Surrogate-model predictions

Task: estimate the ML-HSE06 result for an extra, interstitial Cu atom beside a Cr interstitial in polar orthorhombic HfO2 (remark: shallow levels aren't counted).
Answer: +3/+2 thermodynamic level (from VBM) 2.92 eV